Surrogate-model predictions

formula  theory  remark  result
cubic ZrRh₃ (111) covered by cubic RuAl (100)  ML-estimated r2SCAN+rVV10  -  interface separation energy 4.7 J/m²
orthorhombic SrRuO₃ (100) covered by tetragonal Hf₅Te₄ (100)  ML-estimated r2SCAN+rVV10  -  interface separation energy 1.99 J/m²
tetragonal YSi₂ (101) covered by Td-WTe₂ (001)  ML-estimated r2SCAN+rVV10  -  interface separation energy 0.81 J/m²
orthorhombic LaOS (201) covered by C15 NdMg₂ (110)  ML-estimated r2SCAN+rVV10  this method failed a lab check: work of separation  interface separation energy 2.06 J/m²
Im-3m Nb(111) on R-3m KTbS2(0001)  ML-estimated r2SCAN+rVV10  this method failed a lab check: work of separation  interface separation energy 0.57 J/m²
Fm-3m La(111) on R-3c AlF3(10-11)  ML-estimated r2SCAN+rVV10  this method failed a lab check: work of separation  interface separation energy 1.32 J/m²
chalcopyrite MgGeP₂ (110) covered by fcc Cu (100)  ML-estimated r2SCAN+rVV10  this method failed a lab check: work of separation  interface separation energy 1.92 J/m²
cubic BaSnO₃ (100) covered by cubic LaSe (100)  ML-estimated r2SCAN+rVV10  this method failed a lab check: work of separation  interface separation energy 3.65 J/m²
SiC (110) [F4̄3m] covered by cubic Sc₃InN (110)  ML-estimated r2SCAN+rVV10  this method failed a lab check: work of separation  interface separation energy 3 J/m²
cubic K₂SnCl₆ (100) covered by rhombohedral Al₂O₃ (011̄2)  ML-estimated r2SCAN+rVV10  -  interface separation energy 0.42 J/m²
tetragonal TiAl₃ (001) covered by tetragonal CoPt (100)  ML-estimated r2SCAN+rVV10  -  interface separation energy 4.65 J/m²
monoclinic Gd₃BiO₃ (201̄) covered by trigonal HfTe₂ (0001)  ML-estimated r2SCAN+rVV10  this method failed a lab check: work of separation  interface separation energy 0.8 J/m²
orthorhombic Ta₃S₂ (010) covered by hexagonal Nb₂GaC (101̄0)  ML-estimated r2SCAN+rVV10  -  interface separation energy 1.2 J/m²
kagome CoSn (202̄1) covered by L10 MnPt (101)  ML-estimated r2SCAN+rVV10  -  interface separation energy 2.88 J/m²
Ce (111)–Pb-terminated tetragonal perovskite-structured PbTiO₃ (100) interface  ML-estimated r2SCAN+rVV10  this method failed a lab check: a work of adhesion's change between two substrates  work of interfacial separation per unit area 1.41 J/m²
C2/m Nb6C5(021) on Cmc21 Si2N2O(100)  ML-estimated r2SCAN+rVV10  this method failed a lab check: work of separation  interface separation energy 2.49 J/m²